Compound & Symmetry & Theory & Transverse sound speed [km/s] \\
\hline
tetragonal Fe8Ir3PdSi4 & P4/mmm, tetragonal & ML-r2SCAN meta-GGA & 2.66 \\
tetragonal AsBaFGa & P4/nmm, tetragonal & ML-r2SCAN meta-GGA & 2.14 \\
Sc3HfZr4 & C2 & ML-r2SCAN meta-GGA & 2.64 \\
monoclinic O8Pd3Sr2 & C2/m, monoclinic & ML-r2SCAN meta-GGA & 2.63 \\
tetragonal Mg6NiRh & I4/mmm, tetragonal & ML-r2SCAN meta-GGA & 3.12 \\
cubic ClNaO4 & F-43m, cubic & ML-r2SCAN meta-GGA & 2.04 \\
monoclinic Hg3S2Tl & C2/m, monoclinic & ML-r2SCAN meta-GGA & 0.960 \\
monoclinic Al3C3Ta4Zr2 & C2/c, monoclinic & ML-r2SCAN meta-GGA & 3.62 \\
Ni2CuY & R3m & ML-r2SCAN+rVV10 & 2.55 \\
GaV3O9 & P21/c & ML-r2SCAN meta-GGA & 2.97 \\
tetragonal Ga5PtY & P4/mmm, tetragonal & ML-r2SCAN meta-GGA & 2.28 \\
tetragonal MgRhZr2 & P4mm, tetragonal & ML-r2SCAN meta-GGA & 2.72 \\